Learned estimates of DFT results for real and hypothetical materials (not first-principles results):

crystal	symmetry	functional	result
YMg6Zn3	P21/m	ML-DFT (r2SCAN)	Fermi-surface rms average of vF 5.56 ×10⁵ m/s
K2AgSbH6	R-3	ML-r²SCAN+rVV10	ab-plane effective electron mass 0.50 m_e